A fitted model's guesses (not first-principles results)

ML-r²SCAN predicts that Sr₃B₆S₁₁F₂ in #13 has a single-crystal elastic constant C11 of 72 GPa.